Estimates, from a fitted model

# ML-estimated Poisson ratio; ML-estimated melting temperature [K]
zirconium niobium carbide (Zr$_{0.3}$Nb$_{0.7}$C) (Fm$\bar{3}$m): 0.21, 3500
Ti3La2C3N2: 0.26, 2300
bismuth sulfide (BiS): 0.30, 960
aluminum phosphide (AlP$_2$): 0.21, 1400
Ba0.42Ni4Sb10.2Sn1.8: 0.27, 1000
scandium zirconium nitride (Sc$_{0.02}$Zr$_{0.98}$N$_{0.935}$): 0.25, 3300
PbSe$_{0.96}$O$_{0.04}$: 0.28, 1300
Sn-Ru compound SnRu: 0.32, 1800
Ta-Ru-Sr compound Ta$_2$RuSr: 0.30, 1700
Tm$_{0.52}$Er$_{0.48}$H$_3$O$_3$: 0.29, 960
Sn5Au6: 0.38, 710
C2221 La0.38Ho2.62NbO7: 0.26, 2300
Pd3Al4: 0.29, 1500
TmAl5: 0.26, 1300
YW2GeAl: 0.28, 2000
Nb3.46Si0.54: 0.31, 2200